Calculated results with some random noise added

approximate r2SCAN gives migration of interstitial hafnium in Y3Al5O12 [Ia-3d] (garnet, charge +4) (remark: r2SCAN's barrier changed by -0.31 eV from the smaller supercell to the larger, so it may not be converged in the cell's size; In r2SCAN a form with the displaced host atom further from the guest, or the host further rearranged, lies up to 0.2 eV below the lowest compact form) a migration energy (in all three dimensions) of 1.98 eV.
approximate r2SCAN gives interstitial Si atoms [0] in SnO [P4/nmm] (tetragonal) (remark: In r2SCAN a form with the displaced host atom further from the guest, or the host further rearranged, lies up to 0.2 eV below the lowest compact form; In r2SCAN, at the lowest form, the triplet lies only +0.07 eV from the closed shell before it relaxes, and no path was calculated in it) a migration energy (within the (0 0 1) plane) of 2.13 eV.
approximate HSE06 gives vacancy-mediated Be_Y (V_Y partner) carrying total charge -4 in Y2O3 [Ia-3] (bixbyite) (remark: The guest and the vacancy have formal charges of one sign, so they may repel, and be kept together only by the definition) a rate-limiting migration barrier (in all three dimensions) of 2.72 eV.
approximate HSE06 gives In on interstitial sites with charge +1 in Al2O3 [C2/m] (θ-phase) a migration barrier (along [0 1 0]) of 0.91 eV.
approximate r2SCAN predicts that the P interstitial, q = +3 in Ga2O3 [C2/m] (β-phase) has a hopping barrier for long-range diffusion (along [0 1 0]) of 2.16 eV.
approximate HSE06 gives S on interstitial sites, q = 0 in AlN [P63mc] (wurtzite) a migration enthalpy (in all three dimensions) of 1.3 eV.
approximate r2SCAN predicts that Sc_Hf–V_Hf pair, q = -5 in monoclinic HfO2 (remark: The guest and the vacancy have formal charges of one sign, so they may repel, and be kept together only by the definition) has a rate-limiting migration barrier (along [0 0 1]) of 2.81 eV.
approximate r2SCAN gives Sn in interstitial configuration with charge +4 in bixbyite In2O3 (remark: In r2SCAN a form with the displaced host atom further from the guest, or the host further rearranged, lies up to 0.9 eV below the lowest compact form; The r2SCAN search in 320 sites also met a path whose top is at only about 1.4 eV; The lowest form's or the saddle's largest moves, in the smaller cell and then in HSE06, add up to over 0.8 Å, so HSE06's value is less sure) a migration enthalpy (in all three dimensions) of 1.88 eV.